Every entry in this file is a machine-learned estimate of what the listed functional would return, not a calculated or measured result. Some random noise has been added.

If ML-predicted r2SCAN is used for interstitial Mo at the interface of amorphous Ta0.6Si0.4O2.3 on Si(001) (remark: an idealized interface; a learned potential made the glass), the resulting segregation energy (best interface site versus semiconductor bulk, negative values favour pile-up) is about 0.31 eV.
With ML-predicted r2SCAN, the segregation energy per dopant atom for interstitial vanadium located at the Si(001)/YGe boundary (remark: an idealized interface) is -1.2 eV.
We consider the complex formed when interstitial Ru joins a monovacancy with four Sn substituted in its first shell in germanium, for which the ML-predicted HSE06 interstitial binding energy (relative to the existing neutral cluster and a distant neutral interstitial, positive if bound) is about 2.1 eV.
This section concerns Br occupying one O site directly beside an interstitial Na atom in rhombohedral LaAlO3 (remark: all defects neutral), whose defect-pair binding energy in ML-predicted HSE06 is about 0.4 eV.
Property: neutral binding energy (referenced to the two isolated neutral defects, positive if pairing is favoured); system: a pair of adjacent defects in SiGe, ordered as zinc blende (the real alloy is random) comprising a single Ag atom replacing Si and Cu occupying one Si site; ML-predicted HSE06 value: 0.5 eV.
The ML-predicted r2SCAN result for the segregation energy (negative when the best interface site is more stable than a site inside the semiconductor) of Co at an interstitial site at the plane of contact between Sr (fcc) and Si(001) (remark: an idealized interface) is about -0.97 eV.
For one Na atom in an interstitial position added to the vacancy-dopant cluster GeV in silicon, ML-predicted HSE06 gives the trap binding energy (last interstitial only, all species neutral, positive if trapped) as about 1.9 eV.
For a pair of adjacent defects in CaF2 comprising Cd at a site normally held by Ca and the O_i defect (remark: all defects neutral), we find the ML-predicted HSE06 pair binding energy to be about 1.2 eV.
Our ML-predicted r2SCAN estimate of the segregation energy (best interface site versus semiconductor bulk, negative values favour pile-up) for an interstitial Pd atom sitting between the YCu2 (relaxed from COD 2310298) film and the SiGe(001) surface (remark: an idealized interface) is about -2.22 eV.
The ML-predicted HSE06 number for the pair stabilization energy (energy saved by combining two neutral defects into a neutral complex) of the 1NN complex of the Si-on-O substitution with interstitial Mn in rutile GeO2 is 2.5 eV.
For the relaxed film-substrate work of separation of the Pt(111)/baddeleyite-type ZrO2(001) junction incorporating 1.1e15 Mg atoms per square centimetre (remark: not checked against measurements), ML-predicted r2SCAN yields 1.47 J/m².
The ML-predicted HSE06 number for the binding energy (drop in energy from two distant neutral defects to one neutral pair) of the nearest-neighbour pair of Ta substituting for Ga and interstitial Mn in wurtzite GaN is about 0.83 eV.
